These calculated values have been blurred a little, so none is exact.

This section concerns the Si_{Hf}–V_{Zr} pair in ordered Hf0.5Zr0.5O2 (Pc, ordered alloy) (remark: Si_Hf–v_Zr(0) can rearrange into a lower defect; the host may rearrange around Si_Hf–v_Zr(0); Si_Hf–v_Zr can rearrange into a lower defect; v_Zr(0) can rearrange into a lower defect; the host may rearrange around v_Zr(0); v_Zr can rearrange into a lower defect), whose binding energy E_b for (Si_{Hf}–V_{Zr})^{×} from Si_{Hf}^{×} + V_{Zr}^{×} (positive = bound) in approximate r2SCAN is 0.87 eV.
Estimated binding energy E_b for (H_{i}–O_{i})′′′ from H_{i}′ + O_{i}′′ (positive = bound) for the H_{i}–O_{i} pair in baddeleyite (ZrO2) (approximate r2SCAN): -0.05 eV.
Checked the approximate HSE06 binding energy E_b for Fermi level in the middle of the gap (positive = bound) for the Bi_{Si}–Ni_{i} pair in Si and got 0.3 eV.
Approximate HSE06 binding energy E_b for Fermi level at the valence band maximum (positive = bound) for the O_{C}–F_{i} pair in 4H-SiC (P6_3mc): 1.04 eV.
For the B_{Si}–H_{i} pair in β-Si3N4, the binding energy E_b for (B_{Si}–H_{i})^{×} from B_{Si}′ + H_{i}^{•} (positive = bound) expected from approximate r2SCAN is 1.1 eV.
Note on the Ba_{Hf}–Y_{Hf} pair in m-HfO2: binding energy E_b for (Ba_{Hf}–Y_{Hf})′′′ from Ba_{Hf}′′ + Y_{Hf}′ (positive = bound) with approximate r2SCAN is about 0.01 eV.
